Within ML-r2SCAN+rVV10, Li3Bi3Sb4Se6S6 (space group Amm2) is found to have a transverse wave speed cT of 1.88 km s⁻¹.

(C6H4O2)(C6Ag2F4) (space group P-1) was studied in ML-r2SCAN+rVV10, where its transverse wave speed cT equals 1.67 km s⁻¹.